Q: What does ML-r²SCAN+rVV10 with HSE06 band edges give for Fm-3m SrS(100) on R-3m RbYS2(0001)?
A: The valence band offset ΔE_v (positive if lower in the substrate) is -2.75 eV.

Task: estimate the ML-r²SCAN+rVV10 with HSE06 band edges result for orthorhombic GeF₂(100) grown on kesterite-type Cu₂ZnSnS₄(001), coincidence cell 2.
Answer: valence band offset ΔE_v (positive if lower in the substrate) -1.91 eV

Task: estimate the ML-r²SCAN+rVV10 with HSE06 band edges result for tetragonal CaO₂(001) grown on trigonal SiO₂(10-11), coincidence cell 2.
Answer: valence band offset ΔE_v (positive if lower in the substrate) 1.98 eV

Q: What does ML-r²SCAN+rVV10 with HSE06 band edges give for trigonal CaMg₂Sb₂(0001) grown on cubic SiC₂N₄(111)?
A: The valence band offset ΔE_v (positive if lower in the substrate) is 3.21 eV.